Estimated by a model fitted to DFT

With estimated r2SCAN+rVV10, we obtain for rhombohedral RbHoO2(0001) covered by tetragonal BaTe3(101) a work of separation of 0.4 J/m².